Machine-learning estimates, not calculations

At the ML-estimated r2SCAN+rVV10 level, ZrTe(10-10) with a CuSe<sub>2</sub>(101) overlayer shows a work of separation per unit area of 0.34 J m-2.
According to ML-estimated r2SCAN+rVV10, NiS(10-11) with a Sn(100) overlayer has a work of separation per unit area of 1.29 J m-2.